ML-r2SCAN gives Pa$_2$AlC$_2$(103) surface (No. 139) an adsorption energy of F by r2SCAN of -2.73 eV. an ML model of the study of adsorption in HSE06+D4 (starting from r²SCAN's structures) gives ordered Ta$_{0.25}$Nb$_{0.75}$W(01$\bar{1}$8) surface (No. 166) an adsorption energy of OH by HSE06+D4 of -1.96 eV. ML-RPBE gives Ba$_6$Sr$_2$Ag(10$\bar{1}$0) surface (No. 187) an adsorption energy of C by RPBE of 2.99 eV. ML-RPBE predicts that Rh$_2$NbIn(321) surface (No. 225) has an adsorption energy of C by RPBE of 2.05 eV. ML-RPBE gives Y$_7$ScZr$_8$N$_{16}$(1$\bar{2}$2) surface (No. 2) an adsorption energy of OH by RPBE of -1.41 eV. ML-RPBE gives InAlO$_3$(100) surface (No. 11) an adsorption energy of N by RPBE of 3.46 eV. an ML model of the study of adsorption in HSE06 (starting from r²SCAN's structures) gives TlEuSe$_2$(0001) surface (No. 166) an adsorption energy of CO by HSE06 of -0.06 eV. ML-RPBE gives Sc$_2$AlFeB$_9$(11$\bar{2}$1) surface (No. 187) an adsorption energy of Cl by RPBE of -1.82 eV. an ML model of the study of adsorption in HSE06 (starting from r²SCAN's structures) predicts that Cu$_4$Zn$_3$(11$\bar{2}$0) surface (No. 164) has an adsorption energy of O by HSE06 of 0.52 eV. an ML model of the study of adsorption in HSE06+D4 (starting from r²SCAN's structures) predicts that Ni$_2$TiGa(100) surface (No. 71) has an adsorption energy of CO by HSE06+D4 of -2.46 eV. an ML model of the study of adsorption in HSE06+D4 (starting from r²SCAN's structures) gives Zr$_2$C(0001) surface (No. 164) an adsorption energy of OH by HSE06+D4 of -3.00 eV. ML-r2SCAN predicts that ZnCo(110) surface (No. 221) has an adsorption energy of H2O by r2SCAN of -0.44 eV. ML-RPBE predicts that SrIn$_2$O$_4$(130) surface (No. 63) has an adsorption energy of C by RPBE of 4.31 eV. ML-RPBE gives ZrNiSiC(103) surface (No. 129) an adsorption energy of S by RPBE of -2.03 eV. ML-r2SCAN predicts that NaCa$_2$N(10$\bar{1}$1) surface (No. 164) has an adsorption energy of H2O by r2SCAN of -1.01 eV. ML-r2SCAN predicts that SrCu$_2$Se$_2$(010) surface (No. 70) has an adsorption energy of O by r2SCAN of 1.30 eV.